Estimated by a model fitted to DFT

α-SnO in No. 129, P-Be pair (P_{Sn}–Be_{i}) by ML-predicted HSE -> binding energy (positive means attraction) for P_{Sn}¹⁻ + Be_{i}²⁺ ⇌ (P_{Sn}–Be_{i})¹⁺ 1.53 eV
α-quartz SiO2 in No. 154, Ge-Cu pair (Ge_{Si}–Cu_{i}) by surrogate HSE -> binding energy (positive means attraction) for Ge_{Si}⁰ + Cu_{i}²⁺ ⇌ (Ge_{Si}–Cu_{i})²⁺ 0.04 eV
rhombohedral perovskite LaAlO3, Mg-Zr pair (Mg_{Al}–Zr_{Al}) by estimated HSE -> binding energy (positive means attraction) for neutral pair from neutral constituents 5.28 eV
baddeleyite-type HfO2, Li-Na pair (Li_{i}–Na_{i}) by ML-HSE -> binding energy (positive means attraction) for Li_{i}¹⁻ + Na_{i}¹⁺ ⇌ (Li_{i}–Na_{i})⁰ 0.65 eV
monoclinic Ga2O3, Al-B pair (Al_{Ga}–B_{Ga}) by surrogate HSE (remark: shallow levels aren't counted) -> (1+/0) thermodynamic transition level above the valence band edge 0.62 eV
bulk 2H-WSe2 in No. 194, Pt interstitial migration, neutral charge state by estimated r²SCAN -> migration barrier 1.2 eV
cubic BN, W-Fe pair (W_{B}–Fe_{i}) by estimated HSE (remark: shallow levels aren't counted) -> (2+/1+) thermodynamic transition level above the valence band edge 2.79 eV
Si, As-Cu pair (As_{Si}–Cu_{i}) by ML-predicted HSE (remark: shallow levels aren't counted) -> (2+/1+) thermodynamic transition level above the valence band edge 0.57 eV
Ru in P63/mmc, Y migration by the vacancy mechanism, hcp, on Ru's site, paired with a vacancy of Ru by ML-predicted r²SCAN -> migration barrier 2.53 eV
Al1 N1, Ge-Mn pair (Ge_{Al}–Mn_{Al}) by estimated HSE -> binding energy (positive means attraction) for Ge_{Al}¹⁺ + Mn_{Al}²⁺ ⇌ (Ge_{Al}–Mn_{Al})³⁺ -1.1 eV
diamond-cubic Ge in Fd-3m, B on Ge's site next to Cl on Ge's site by surrogate HSE -> binding energy (positive means attraction) for B_{Ge}¹⁻ + Cl_{Ge}³⁺ ⇌ (B_{Ge}–Cl_{Ge})²⁺ 0.73 eV
4H-SiC, Ti-Fe pair (Ti_{Si}–Fe_{i}) by ML-predicted HSE (remark: shallow levels aren't counted) -> (1+/0) thermodynamic transition level above the valence band edge 1.96 eV